Values estimated by a neural network for materials that may not exist (not calculations).

| crystal | method | remark | result |
|---|---|---|---|
| Al0.6Ba0.4O1.3/4H-SiC interface | ML-r2SCAN with hybrid band edges | a learned potential made the glass; this method failed a lab check | conduction-edge offset (Al0.6Ba0.4O1.3 relative to 4H-SiC) 0.79 eV |
| Sn0.6Ta0.4O2.2/4H-SiC interface | ML-r2SCAN with hybrid band edges | a learned potential made the glass; this method failed a lab check | conduction-edge offset (Sn0.6Ta0.4O2.2 relative to 4H-SiC) -0.76 eV |
| amorphous Al0.5Y0.5O1.09N0.27 on InGaSb2 | ML-r2SCAN with hybrid band edges | a learned potential made the glass; this method failed a lab check | conduction-edge offset (Al0.5Y0.5O1.09N0.27 relative to InGaSb2) 2.67 eV |
| Al0.9Sc0.1O1.5/monolayer WS2 interface | ML-r2SCAN with hybrid band edges | a learned potential made the glass; this method failed a lab check | conduction-edge offset (Al0.9Sc0.1O1.5 relative to WS2) 1.93 eV |
| Sc0.7Ge0.3O1.2N0.3/GaN interface | ML-r2SCAN with hybrid band edges | a learned potential made the glass; this method failed a lab check | conduction-edge offset (Sc0.7Ge0.3O1.2N0.3 relative to GaN) 1.42 eV |
| Zr0.9Mg0.1O1.9/Ga2AsSb interface | ML-r2SCAN with hybrid band edges | a learned potential made the glass; this method failed a lab check | conduction-edge offset (Zr0.9Mg0.1O1.9 relative to Ga2AsSb) 2.04 eV |
| Ta0.9Sc0.1O2.4/3C-SiC interface | ML-r2SCAN with hybrid band edges | a learned potential made the glass; this method failed a lab check | conduction-edge offset (Ta0.9Sc0.1O2.4 relative to 3C-SiC) 1.42 eV |
| Sc0.9Ta0.1O1.37N0.15/Ge7Sn interface | ML-r2SCAN with hybrid band edges | a learned potential made the glass; this method failed a lab check | conduction-edge offset (Sc0.9Ta0.1O1.37N0.15 relative to Ge7Sn) 2.76 eV |
| amorphous SnMgO3 on 4H-SiC | ML-r2SCAN with hybrid band edges | a learned potential made the glass; this method failed a lab check | conduction-edge offset (SnMgO3 relative to 4H-SiC) -1.41 eV |
| amorphous Si0.8Sr0.2O1.8 on monolayer MoTe2 | ML-r2SCAN with hybrid band edges | a learned potential made the glass; this method failed a lab check | conduction-edge offset (Si0.8Sr0.2O1.8 relative to MoTe2) 2.26 eV |
| MgO/monolayer WS2 interface | ML-r2SCAN with hybrid band edges | a learned potential made the glass; this method failed a lab check | conduction-edge offset (MgO relative to WS2) 2.62 eV |
| Ge0.6La0.4O0.87N0.22/GaN interface | ML-r2SCAN with hybrid band edges | a learned potential made the glass; this method failed a lab check | conduction-edge offset (Ge0.6La0.4O0.87N0.22 relative to GaN) 1.06 eV |